Surrogate-model predictions for possibly hypothetical materials (not simulated directly):

Calculations on a stack of two Mo₃S₄ monolayers with ML-r2SCAN+rVV10 (remark: this method failed a lab check) yield a work of separation of 0.384 J/m². Calculations on two-layer phosphorus (group 64) with ML-r2SCAN+rVV10 (remark: this method failed a lab check) yield a work of separation of 0.374 J/m². Calculations on bilayer CrCu2O4 with ML-r2SCAN+rVV10 (remark: this method failed a lab check) yield a work of separation of 0.412 J/m². Calculations on a stack of two AgAlP₂S₆ monolayers with ML-r2SCAN+rVV10 (remark: this method failed a lab check) yield a work of separation of 0.250 J/m². Calculations on BL As₂S₃ (SG #2) with ML-r2SCAN+rVV10 (remark: this method failed a lab check) yield a work of separation of 0.261 J/m². Calculations on a stack of two HfCu₂Se₄ monolayers with ML-r2SCAN+rVV10 (remark: this method failed a lab check) yield a work of separation of 0.353 J/m². Calculations on bilayer TiSBr with ML-r2SCAN+rVV10 (remark: this method failed a lab check) yield a work of separation of 0.251 J/m². Calculations on a stack of two LaHBr₂ monolayers with ML-r2SCAN+rVV10 (remark: this method failed a lab check) yield a work of separation of 0.212 J/m².